stack with a mixed oxide of indium (75%) and boron (25%) between amorphous SiO2 and amorphous HfO2 by ML-r²SCAN (remark: a learned potential made the glass; this method failed a lab check; the HfO2 is largely crystalline) => threshold shift -0.133 V
amorphous SiO2/HfO2 with an oxide layer of 50% Po and 50% Ti by ML-r²SCAN (remark: a learned potential made the glass; this method failed a lab check; the HfO2 is largely crystalline) => threshold shift -0.741 V
stack with a mixed oxide of strontium (75%) and yttrium (25%) between amorphous SiO2 and amorphous HfO2 by ML-r²SCAN (remark: a learned potential made the glass; this method failed a lab check; the HfO2 is largely crystalline) => threshold shift -1.012 V
a-SiO2/TmO_x/a-HfO2 by ML-r²SCAN (remark: a learned potential made the glass; this method failed a lab check; the HfO2 is largely crystalline) => threshold shift -0.244 V
stack with a mixed oxide of gallium (50%) and lutetium (50%) between amorphous SiO2 and amorphous HfO2 by ML-r²SCAN (remark: a learned potential made the glass; this method failed a lab check; the HfO2 is largely crystalline) => threshold shift -0.078 V
stack with a mixed oxide of lead (75%) and strontium (25%) between amorphous SiO2 and amorphous HfO2 by ML-r²SCAN (remark: a learned potential made the glass; this method failed a lab check; the HfO2 is largely crystalline) => threshold shift -1.012 V
stack with a mixed oxide of strontium (50%) and yttrium (50%) between amorphous SiO2 and amorphous HfO2 by ML-r²SCAN (remark: a learned potential made the glass; this method failed a lab check; the HfO2 is largely crystalline) => threshold shift -0.839 V
stack with a mixed oxide of vanadium (50%) and tantalum (50%) between amorphous SiO2 and amorphous HfO2 by ML-r²SCAN (remark: a learned potential made the glass; this method failed a lab check; the HfO2 is largely crystalline) => threshold shift -0.289 V
stack with a mixed oxide of yttrium (50%) and zirconium (50%) between amorphous SiO2 and amorphous HfO2 by ML-r²SCAN (remark: a learned potential made the glass; this method failed a lab check; the HfO2 is largely crystalline) => threshold shift -0.230 V
stack with a mixed oxide of tellurium (75%) and barium (25%) between amorphous SiO2 and amorphous HfO2 by ML-r²SCAN (remark: a learned potential made the glass; this method failed a lab check; the HfO2 is largely crystalline) => threshold shift -0.987 V
stack with a mixed oxide of lead (50%) and ytterbium (50%) between amorphous SiO2 and amorphous HfO2 by ML-r²SCAN (remark: a learned potential made the glass; this method failed a lab check; the HfO2 is largely crystalline) => threshold shift -0.624 V
amorphous SiO2/HfO2 with an oxide layer of 75% Rb and 25% W by ML-r²SCAN (remark: a learned potential made the glass; this method failed a lab check; the HfO2 is largely crystalline) => threshold shift -1.631 V
stack with a mixed oxide of tin (75%) and lead (25%) between amorphous SiO2 and amorphous HfO2 by ML-r²SCAN (remark: a learned potential made the glass; this method failed a lab check; the HfO2 is largely crystalline) => threshold shift -0.276 V
stack with a mixed oxide of aluminum (50%) and radium (50%) between amorphous SiO2 and amorphous HfO2 by ML-r²SCAN (remark: a learned potential made the glass; this method failed a lab check; the HfO2 is largely crystalline) => threshold shift -0.607 V
stack with a mixed oxide of silver (75%) and lithium (25%) between amorphous SiO2 and amorphous HfO2 by ML-r²SCAN (remark: a learned potential made the glass; this method failed a lab check; the HfO2 is largely crystalline) => threshold shift -0.979 V
amorphous SiO2/HfO2 with an oxide layer of 75% Pr and 25% Th by ML-r²SCAN (remark: a learned potential made the glass; this method failed a lab check; the HfO2 is largely crystalline) => threshold shift -0.543 V
stack with a mixed oxide of barium (75%) and gadolinium (25%) between amorphous SiO2 and amorphous HfO2 by ML-r²SCAN (remark: a learned potential made the glass; this method failed a lab check; the HfO2 is largely crystalline) => threshold shift -1.159 V
stack with a mixed oxide of tin (75%) and magnesium (25%) between amorphous SiO2 and amorphous HfO2 by ML-r²SCAN (remark: a learned potential made the glass; this method failed a lab check; the HfO2 is largely crystalline) => threshold shift -0.097 V
amorphous SiO2/HfO2 with an oxide layer of 75% La and 25% Ca by ML-r²SCAN (remark: a learned potential made the glass; this method failed a lab check; the HfO2 is largely crystalline) => threshold shift -0.736 V
amorphous SiO2/HfO2 with an oxide layer of 50% Sc and 50% Nb, at 10.9×10¹⁴ cations/cm² by ML-r²SCAN (remark: a learned potential made the glass; this method failed a lab check; the HfO2 is largely crystalline) => threshold shift -0.106 V
stack with a mixed oxide of aluminum (75%) and uranium (25%) between amorphous SiO2 and amorphous HfO2 by ML-r²SCAN (remark: a learned potential made the glass; this method failed a lab check; the HfO2 is largely crystalline) => threshold shift 0.090 V
amorphous SiO2/HfO2 with an oxide layer of 75% Sn and 25% Al by ML-r²SCAN (remark: a learned potential made the glass; this method failed a lab check; the HfO2 is largely crystalline) => threshold shift 0.023 V
stack with a mixed oxide of gallium (75%) and phosphorus (25%) between amorphous SiO2 and amorphous HfO2 by ML-r²SCAN (remark: a learned potential made the glass; this method failed a lab check; the HfO2 is largely crystalline) => threshold shift -0.002 V
stack with a mixed oxide of barium (50%) and lutetium (50%) between amorphous SiO2 and amorphous HfO2 by ML-r²SCAN (remark: a learned potential made the glass; this method failed a lab check; the HfO2 is largely crystalline) => threshold shift -0.869 V
stack with a mixed oxide of phosphorus (75%) and europium (25%) between amorphous SiO2 and amorphous HfO2 by ML-r²SCAN (remark: a learned potential made the glass; this method failed a lab check; the HfO2 is largely crystalline) => threshold shift -0.468 V
amorphous SiO2/HfO2 gate stack with 3.6×10¹⁴ cations/cm² in its TiO_x dipole layer by ML-r²SCAN (remark: a learned potential made the glass; this method failed a lab check; the HfO2 is largely crystalline) => threshold shift -0.090 V
amorphous SiO2/HfO2 with an oxide layer of 75% Pm and 25% Ti by ML-r²SCAN (remark: a learned potential made the glass; this method failed a lab check; the HfO2 is largely crystalline) => threshold shift -0.407 V
stack with a mixed oxide of technetium (50%) and zirconium (50%) between amorphous SiO2 and amorphous HfO2 by ML-r²SCAN (remark: a learned potential made the glass; this method failed a lab check; the HfO2 is largely crystalline) => threshold shift -0.204 V
amorphous SiO2/HfO2 with an oxide layer of 50% Ga and 50% Tm by ML-r²SCAN (remark: a learned potential made the glass; this method failed a lab check; the HfO2 is largely crystalline) => threshold shift -0.078 V
stack with a mixed oxide of calcium (75%) and gallium (25%) between amorphous SiO2 and amorphous HfO2 by ML-r²SCAN (remark: a learned potential made the glass; this method failed a lab check; the HfO2 is largely crystalline) => threshold shift -0.661 V
stack with a mixed oxide of promethium (75%) and lithium (25%) between amorphous SiO2 and amorphous HfO2 by ML-r²SCAN (remark: a learned potential made the glass; this method failed a lab check; the HfO2 is largely crystalline) => threshold shift -0.675 V
stack with a mixed oxide of cerium (50%) and lanthanum (50%) between amorphous SiO2 and amorphous HfO2 by ML-r²SCAN (remark: a learned potential made the glass; this method failed a lab check; the HfO2 is largely crystalline) => threshold shift -0.541 V